Estimated by a model fitted to DFT

[surrogate DFT-HSE06] baddeleyite-type HfO2, complex formed by a Te atom occupying an O lattice site and an O interstitial: E_b for neutral defects (> 0 is attractive) = 2.15 eV